Ba₈Au₄AsP₃ (Pm3̄m) was studied in ML-r²SCAN+rVV10, where its formation energy equals -1.08 eV/atom.
Ga2Te3 (Cc) was studied in ML-HSEsol, where its formation energy equals -0.40 eV/atom.
Within ML-HSE06+D3, HgBr₂ (P4₂/nmc) is found to have a formation energy of -0.50 eV/atom.
Within ML-r²SCAN+rVV10, Rb4In2Ag4Sn4Te9S4 (C2/c) is found to have a formation energy of -0.58 eV/atom.
Within ML-HSE06+D3, PbYO₂Br (I4mm) is found to have a formation energy of -2.41 eV/atom.
Within ML-r²SCAN, alpha-CoSn₃ is found to have a formation energy of 0.10 eV/atom.
SnH₃Pt₂F₁₅ (C2/c) was studied in ML-r²SCAN+rVV10, where its formation energy equals -1.78 eV/atom.
Within ML-r²SCAN, K₂Al₂H₂O₃ (C2/m) is found to have a formation energy of -1.95 eV/atom.
Within ML-r²SCAN, Sc₄Mo₁₄CN₁₈F₂ (Imm2) is found to have a formation energy of -1.04 eV/atom.
C₁₃H₁₈N₂O₅ (P2₁) was studied in ML-r²SCAN+rVV10, where its formation energy equals -0.33 eV/atom.
La₅Y₁₇Sc₄Au₂ (Pmmn) was studied in ML-r²SCAN, where its formation energy equals -0.09 eV/atom.
Within ML-r²SCAN, Ti₂NbAl₅ (Cc) is found to have a formation energy of -0.42 eV/atom.